| Crystal | Symmetry | Theory | Conduction band spin-splitting energy [meV] |
|---|---|---|---|
| LaGa3Si3PtI22 | Pc | ML-r²SCAN+SOC | 7.5 |
| monoclinic C10H4N4Mo4 | P21/c | ML-r²SCAN+SOC | 0.0 |
| monoclinic barium aluminum oxide (Ba8Al8O19) | Cm | ML-r²SCAN+SOC | 0.0 |
| monoclinic zinc phosphide (Zn3P11) | Cm | ML-r²SCAN+SOC | 0.2 |
| RbZnBr3 | Cmc21 | ML-r²SCAN+SOC | 0.0 |
| tetragonal zinc hafnium oxide (Zn2HfO4) | P4322 | ML-r²SCAN+SOC | 0.0 |
| monoclinic Ge18H14O4S3 | P21 | ML-r²SCAN+SOC | 0.4 |
| BaGeS2 | Pnma | ML-r²SCAN+SOC | 0.0 |